Estimated by a model fitted to DFT

Q: What does estimated r2SCAN+rVV10 give for Pbcn FeAl3Si2(100) on R-3m MgCN2(01-12) (remark: this method failed a lab check: work of separation)?
A: The ideal work of separation is 0.64 J m-2.

Q: What does estimated r2SCAN+rVV10 give for a film of CoSi (110) on Mo3B2 (100)?
A: The ideal work of separation is 4.89 J m-2.

Q: What does estimated r2SCAN+rVV10 give for Im-3m Nb(110) on Cmcm TiSi2(021)?
A: The ideal work of separation is 3.84 J m-2.

Task: estimate the estimated r2SCAN+rVV10 result for a film of TaTe2 (20-1) on Pd (111).
Answer: ideal work of separation 1.75 J m-2

Task: estimate the estimated r2SCAN+rVV10 result for a film of YGe (111) on MgAl2Se4 (0001) (remark: this method failed a lab check: work of separation).
Answer: ideal work of separation 0.41 J m-2

Task: estimate the estimated r2SCAN+rVV10 result for I-42m Cu2ZnGeSe4(001) on P4/nmm TmOI(001).
Answer: ideal work of separation 0.43 J m-2

Q: What does estimated r2SCAN+rVV10 give for a film of ScNi2 (110) on CuInSe2 (110) (remark: this method failed a lab check: work of separation)?
A: The ideal work of separation is 2.51 J m-2.

Task: estimate the estimated r2SCAN+rVV10 result for Pd(111) on SrO-ended SrTiO3(001) (cubic perovskite structure) (remark: this method failed a lab check: a work of adhesion's change between two substrates).
Answer: ideal work of separation 1.08 J m-2

Q: What does estimated r2SCAN+rVV10 give for a film of δ-NbN (100) on ZrTe (10-11)?
A: The ideal work of separation is 1.96 J m-2.

Task: estimate the estimated r2SCAN+rVV10 result for Pm-3m BaZrO3(100) on F-43m CdTe(100).
Answer: ideal work of separation 0.61 J m-2

Q: What does estimated r2SCAN+rVV10 give for a film of CaMg2N2 (10-11) on CdSiAs2 (110)?
A: The ideal work of separation is 0.69 J m-2.

Task: estimate the estimated r2SCAN+rVV10 result for a film of VB (010) on InTe (100).
Answer: ideal work of separation 2.34 J m-2

Task: estimate the estimated r2SCAN+rVV10 result for a film of LaRh2 (100) on BaNb4O6 (100).
Answer: ideal work of separation 2.81 J m-2

Q: What does estimated r2SCAN+rVV10 give for a film of TiIr3 (110) on Fe2B (211)?
A: The ideal work of separation is 4.76 J m-2.

Q: What does estimated r2SCAN+rVV10 give for B-ended NbB2 (0001) (aluminium diboride structure) covered by Ce (111) (remark: this method has passed no lab check, and failed one on pairs that react)?
A: The ideal work of separation is 4.97 J m-2.

Task: estimate the estimated r2SCAN+rVV10 result for a film of TiAl3 (101) on BaO (100) (remark: this method failed a lab check: work of separation).
Answer: ideal work of separation 1.15 J m-2

Task: estimate the estimated r2SCAN+rVV10 result for a film of MgIn2S4 (100) on CaZnF4 (001).
Answer: ideal work of separation 0.45 J m-2

Task: estimate the estimated r2SCAN+rVV10 result for P-3m1 CaCd2Sb2(0001) on F-43m CdS(110).
Answer: ideal work of separation 0.63 J m-2

Q: What does estimated r2SCAN+rVV10 give for Fm-3m Au(110) on Cmcm TlI(111) (remark: this method failed a lab check: work of separation)?
A: The ideal work of separation is 0.79 J m-2.

Q: What does estimated r2SCAN+rVV10 give for a film of Ge2As2Te5 (0001) on Bi2Te2S (0001)?
A: The ideal work of separation is 0.32 J m-2.

Q: What does estimated r2SCAN+rVV10 give for Cmcm Pd3S(001) on P4/nmm Ta2Se(001)?
A: The ideal work of separation is 1.2 J m-2.

Q: What does estimated r2SCAN+rVV10 give for a film of ZrSi (001) on Bi2Ir2O7 (110)?
A: The ideal work of separation is 3.79 J m-2.

Q: What does estimated r2SCAN+rVV10 give for SrF2 (110) (fluorite structure) covered by Ce (001) (remark: this method failed a lab check: a work of adhesion's change between two substrates)?
A: The ideal work of separation is 0.67 J m-2.

Task: estimate the estimated r2SCAN+rVV10 result for a film of TaGe2 (0001) on SmRh (111).
Answer: ideal work of separation 3.38 J m-2

Task: estimate the estimated r2SCAN+rVV10 result for a film of ScAl3 (100) on BaAg5 (10-10).
Answer: ideal work of separation 2.01 J m-2

Task: estimate the estimated r2SCAN+rVV10 result for a film of YPO4 (100) on YNiSb (110).
Answer: ideal work of separation 1.57 J m-2

Task: estimate the estimated r2SCAN+rVV10 result for a film of MgPd (111) on Sc3InN (100).
Answer: ideal work of separation 2.83 J m-2

Task: estimate the estimated r2SCAN+rVV10 result for R-3c Al2O3(01-12) on Pnma BaSi2O5(100).
Answer: ideal work of separation 0.73 J m-2

Task: estimate the estimated r2SCAN+rVV10 result for Cc Ga2Se3(010) on R3c ZnSnO3(11-20).
Answer: ideal work of separation 0.85 J m-2

Task: estimate the estimated r2SCAN+rVV10 result for a film of KPrS2 (0001) on BaCu2Se2 (100).
Answer: ideal work of separation 0.69 J m-2

Task: estimate the estimated r2SCAN+rVV10 result for Pm-3m ScPt3(111) on Fm-3m Ag(100).
Answer: ideal work of separation 2.75 J m-2

Q: What does estimated r2SCAN+rVV10 give for Pa-3 PdAs2(110) on Im-3m Na(110)?
A: The ideal work of separation is 1.34 J m-2.